At the ML-r²SCAN level, Fr2RbGdF6 (Fm-3m) (remark: without LO-TO splitting) shows a highest Γ-point phonon frequency of 450 cm-1.

According to ML-r2SCAN+rVV10, a Ni(111) coating on B-terminated MgB2(10−14) (remark: this method failed a lab check) has a work of separation of 3.23 J m⁻².